Neither calculated nor measured, every value below is a machine-learned model's estimate of what the named method would find. Some random noise has been added.

For a Bi dopant on a Ge site next to an In dopant on a Si site in zincblende SiGe (an ordered alloy), the Eb (isolated defects minus complex) for neutral pair from neutral constituents at the ML-estimated HSE06 level of theory is 1.8 eV.
Estimated incremental binding energy (separate cluster and interstitial minus the combined complex, all neutral) for a dopant-vacancy complex of composition B3V in α-Ge with Al at an interstitial site attached (ML-estimated HSE06): about 5.5 eV.
Method: ML-estimated HSE06; property: complex binding energy (positive = bound) for neutral pair from neutral constituents; structure: Mo_Si-As_Si in Si-I; value: 1.53 eV.
Modelling interstitial F next to interstitial Zn in diamond cubic Si (Fd-3m) with ML-estimated HSE06, one finds that the binding energy for neutral defects (energy cost of separating the pair) is about 0.5 eV.
For the full dissociation energy (cost of separating the cluster into a vacancy and individual dopants, all neutral) for the vacancy-centred PAsV cluster in diamond cubic Si (Fd-3m), the ML-estimated HSE06 value is about 3.58 eV.
In the ML-estimated HSE06 description of a Clᵢ-Bi_Ge pair in diamond-cubic Ge (No. 227), the binding energy of the complex (neutral defects, isolated defects minus complex) is about 0.4 eV.
The pairing energy for neutral pair from neutral constituents (positive = bound) that ML-estimated HSE06 assigns to Mn on Ge's site next to Sb on Ge's site in diamond-cubic Ge (Fd-3m) is about 1.3 eV.
